ML estimates (not first-principles results).

[ML-r²SCAN, quasi-harmonic to first order] MnSe (manganese selenide) (space group P2₁3, no. 198): αV/3 at 300 K (r2SCAN) = 6.6 ×10⁻⁶ K⁻¹